ML estimates for known or invented materials (not simulated directly)

Calculations on monolayer GeS supported on NiSi2 (111) with ML-r²SCAN+rVV10 yield a unrelaxed work of separation of 1.1 J/m². Calculations on monolayer ZrS2 supported on PdTe2 with ML-r²SCAN+rVV10 yield a unrelaxed work of separation of 0.3 J/m². Calculations on monolayer WSSe (Se side down) supported on PtTe with ML-r²SCAN+rVV10 yield a unrelaxed work of separation of 0.3 J/m². Calculations on monolayer α-In2Se3 (tetrahedral In down) on RhTe2 with ML-r²SCAN+rVV10 yield a unrelaxed work of separation of 0.3 J/m². With ML-r²SCAN+rVV10, we obtain for monolayer α-In2Se3 (octahedral In down) supported on Nb (110) a unrelaxed work of separation of 5.9 J/m². With ML-r²SCAN+rVV10, we obtain for monolayer phosphorene supported on Pt (100) a unrelaxed work of separation of 3.6 J/m². With ML-r²SCAN+rVV10, we obtain for monolayer α-In2Se3 (octahedral In down) supported on Mg (0001) a unrelaxed work of separation of 3.4 J/m². Calculations on monolayer WSi2N4 supported on 1T-TaS2 with ML-r²SCAN+rVV10 yield a unrelaxed work of separation of 0.3 J/m². Calculations on monolayer ZrS3 supported on TiN (100) with ML-r²SCAN+rVV10 yield a unrelaxed work of separation of 1.3 J/m². Calculations on monolayer HfS2 on Ni(100) with ML-r²SCAN+rVV10 yield a unrelaxed work of separation of 1.8 J/m². With ML-r²SCAN+rVV10, we obtain for monolayer MoSi2N4 supported on Cr (110) a unrelaxed work of separation of 1.0 J/m². With ML-r²SCAN+rVV10, we obtain for monolayer MoS2 supported on Zn (10-10) a unrelaxed work of separation of 0.4 J/m².